BeAlCr3SiP6 (space group P213, cubic) was studied in ML-DFT (r2SCAN), where its birefringence equals 0.01.

Y16In6S9N16 (space group Cm, monoclinic) was studied in ML-DFT (r2SCAN), where its birefringence equals 0.06.